Estimated by a model fitted to DFT

According to ML-r²SCAN+rVV10, cubic PdCu₃ (100)/cubic C (100) (remark: this method failed a lab check: work of separation) has a work of separation of 4.08 J m-2. According to ML-r²SCAN+rVV10, cubic Cu₃Au (111)/cubic SrMnO₃ (111) (remark: this method failed a lab check: work of separation) has a work of separation of 1.81 J m-2.